Properties predicted by machine learning for known or invented materials (not calculations):

When the (120) surface of Cd2ZnI6 (Aea2) is calculated with ML-r2SCAN, the surface formation energy is 0.11 J m-2.
When PuThH2N2 (11-2) (P21/c, no. 14) is calculated with ML-r2SCAN, the surface formation energy is 1.01 J m-2.
When KRh2Sc (210) (Fm-3m, no. 225) is calculated with ML-r2SCAN, the surface formation energy is 0.57 J m-2.
When Mn2Sc2S5 (11-3) (C2/m, no. 12) is calculated with ML-r2SCAN+rVV10, the surface formation energy is 0.68 J m-2.
When GeSb4Se8 (210) (F-43m, no. 216) is calculated with ML-r2SCAN+rVV10, the surface formation energy is 0.27 J m-2.
When Y2MgSe4 (10-1) (C2/m, no. 12) is calculated with ML-r2SCAN+rVV10, the surface formation energy is 0.56 J m-2.
We ran ML-PBEsol on Pd5Si3 (10-10) (P63/mcm, no. 193) and found that its surface formation energy is 1.46 J m-2.
We ran ML-r2SCAN on PtGaSe (110) (Pca21, no. 29) and found that its surface formation energy is 0.76 J m-2.
We ran ML-r2SCAN on the (10-11) surface of CeMgAg (P-62m) and found that its surface formation energy is 1.00 J m-2.
When Ba3Er2O5Te (001) (P4/mmm, no. 123) is calculated with ML-r2SCAN, the surface formation energy is 0.61 J m-2.
When LaIrPtP2 (100) (P4/nmm, no. 129) is calculated with ML-r2SCAN, the surface formation energy is 1.05 J m-2.
When TiMnFe4Ge2 (01-18) (R-3m, no. 166) is calculated with ML-r2SCAN, the surface formation energy is 1.85 J m-2.
We ran ML-r2SCAN on YLu2B2 (001) (I4/mmm, no. 139) and found that its surface formation energy is 1.00 J m-2.
We ran ML-r2SCAN on Mn2IrPt2 (131) (Cmmm, no. 65) and found that its surface formation energy is 1.97 J m-2.
When ordered In0.5Ga0.5As (112) (P-4m2, no. 115) is calculated with ML-r2SCAN+rVV10, the surface formation energy is 0.73 J m-2.
When YCo2In (11-20) (P63/mmc, no. 194) is calculated with ML-r2SCAN, the surface formation energy is 1.41 J m-2.
We ran ML-r2SCAN+rVV10 on CaSn6Pb2O15 (910) (C2, no. 5) and found that its surface formation energy is 1.25 J m-2.
We ran ML-r2SCAN+rVV10 on the (100) surface of Cs3Ba4GeAs2P9 (P2/m) and found that its surface formation energy is 0.38 J m-2.
We ran ML-r2SCAN on Ca2Gd3Bi3TeO13 (401) (C2/m, no. 12) and found that its surface formation energy is 0.65 J m-2.
We ran ML-r2SCAN on Mn2Zn3Ga (10-10) (P63/mmc, no. 194) and found that its surface formation energy is 1.24 J m-2.
When KRb2ReO5 (010) (P-1, no. 2) is calculated with ML-r2SCAN+rVV10, the surface formation energy is 0.34 J m-2.
We ran ML-r2SCAN on Ti10Sb5N (110) (I4mm, no. 107) and found that its surface formation energy is 1.22 J m-2.
We ran ML-r2SCAN+rVV10 on the (001) surface of K2SeI4 (I4/mmm) and found that its surface formation energy is 0.16 J m-2.
When the (010) surface of Ca5Mg6Ga3 (P21/c) is calculated with ML-r2SCAN, the surface formation energy is 0.74 J m-2.